alpha-chromium, dilute Cu impurity by ML-r²SCAN => solution energy relative to the elemental solute 0.90 eV
P63/mmc BN(0001) on F-43m ErNiSb(110) by ML-r2SCAN+rVV10 with HSE06 band edges (remark: 4f levels left out) => valence band lineup (BN measured from ErNiSb) -3.61 eV
NaBe2(BO3)F2 (C2), Na migration by the vacancy mechanism, charge: 1, path: the easiest by ML-HSE06 on a learned potential's paths => diffusion barrier 0.67 eV
Y2GaRuO7 (Imma), at 300 K by ML-r2SCAN+U => lattice contribution to thermal conductivity in the isotopically pure limit 3.24 W m-1 K-1
La4Hf3O12 (P-1) by ML-HSE06, on the structure from r2SCAN => electronic contribution to the relative permittivity at the HSE06 level 3.99
93La2O3–7Al2O3 glass (mol%) by ML-r2SCAN with HSE06's shift (remark: a learned potential made the glass; this method failed a lab check) => estimated Tauc optical gap 4.95 eV
Ba5P4O15 (P-3m1, no. 164), Ba vacancy diffusion, ion charge: 2, path: the easiest by ML-r2SCAN on a learned potential's paths => diffusion barrier 1.31 eV
Al16Fe7Sc6(100) slab (Fm-3m, no. 225) by ML-r2SCAN+rVV10 => surface energy per unit area 1.99 J m-2
1L-Bi2Se3 contacted by Os(10-10) by ML-r2SCAN+rVV10 => work per unit area to rigidly separate the interface 4.18 J m-2
InAlAs (68.75% In)/InN heterostructure, strained to InP (001) by ML-HSE06+SOC (remark: this method failed a lab check) => conduction band lineup (InN measured from In0.6875Al0.3125As) -0.62 eV
HfBa2F8 (Pnma, no. 62) by ML-r²SCAN => ε(0) 9.9
InGaAs (12.5% In)/AlAs heterostructure, strained to InP (001) by ML-HSE06+SOC (remark: this method failed a lab check) => conduction band lineup (AlAs measured from In0.125Ga0.875As) 0.48 eV